Predictions of a model fitted to DFT for materials that may not exist (not calculations)

When glassy Si0.57La0.29Ti0.14O1.56N0.19 is calculated with ML-HSE06 (remark: a learned potential made the glass), the predicted E_g (with band tails) is 4.03 eV.